Surrogate-model predictions

According to ML-estimated HSE06, the complex formed by a substitutional B dopant and a substitutional vanadium dopant in Si (remark: shallow levels aren't counted) has a transition level above valence band (0/-1) of 0.97 eV.

At the surrogate HSE06 level, the Na_Hf-Zr_Hf complex in monoclinic HfO2 shows an equilibrium binding energy at the conduction band's bottom of -0.04 eV.

At the ML-HSE06 level, the 1NN complex of substitutional C on the Si site with the Mn_Si substitutional defect in β-Si3N4 in P63/m (remark: shallow levels aren't counted) shows a transition level above valence band (+1/0) of 1.29 eV.

At the estimated HSE06 level, As on Ga's site next to Hf on Zn's site in InGaZnO4 in P2/m (an ordered alloy) (remark: shallow levels aren't counted) shows a +4/+2 thermodynamic level (from VBM) of 2.05 eV.

At the surrogate HSE06 level, the C_Al-O_N complex in 2H-AlN shows a binding energy of the neutral pair of 3.43 eV.

At the ML-predicted r2SCAN level, migration of interstitial Ni in Ga2O3 in C2/m (β-phase, charge 0) shows a migration barrier of 0.39 eV.

At the ML-predicted HSE06 level, the Sb_In-Be_i pair in c-In2O3 shows a neutral binding energy of -0.68 eV.

At the ML-estimated HSE06 level, the As_C-Cl_i complex in diamond shows a binding energy of the complex formed via As_C(0) + Cl_i(-1) → As_C–Cl_i(-1) of 1.72 eV.

At the surrogate HSE06 level, substitutional Ta on the Al sublattice diffusing with a Al vacancy, q = -1 in θ-Al2O3 shows a kinetic barrier to long-range diffusion of 2.74 eV.

According to ML-HSE06, a complex of a single Mn interstitial and P on the Si sublattice at nearest-neighbour separation in zinc-blende SiGe (an ordered alloy) has a fixed-charge binding energy for P_Si(+1) + Mn_i(0) → P_Si–Mn_i(+1) of 0.15 eV.

At the estimated HSE06 level, Lu at a site normally held by C paired with Be substituting for C at nearest-neighbour distance in 4H-SiC (remark: shallow levels aren't counted) shows a 0/-1 level relative to the VBM of 1.77 eV.

At the estimated HSE06 level, Ti on Zr's site next to interstitial Zr in monoclinic ZrO2 in P21/c shows a pair binding energy for a Fermi level at the conduction band's bottom of 0.77 eV.

At the ML-estimated HSE06 level, a vacancy of Mg next to interstitial Co in rock-salt MgO shows a charge-conserving binding energy for v_Mg(-1) + Co_i(+2) → v_Mg–Co_i(+1) of 3.89 eV.

At the ML-estimated HSE06 level, the 1NN complex of H at an interstitial site with S substituting for O in HfZrO4 in Pc (an ordered alloy) shows a binding energy (positive if they attract) (S_O(0) + H_i(+1) → S_O–H_i(+1)) of 0.28 eV.

According to ML-HSE06, Te occupying one O site in the first coordination shell of the Al-on-Si substitution in α-quartz SiO2 in P3221 has an equilibrium binding energy at the valence band's top of 4.33 eV.

According to estimated HSE06, a complex of the Co interstitial and a single Co interstitial at nearest-neighbour separation in rutile SnO2 has an energy gain upon Co_i(+1) + Co_i(+2) → Co_i–Co_i(+3) of -0.58 eV.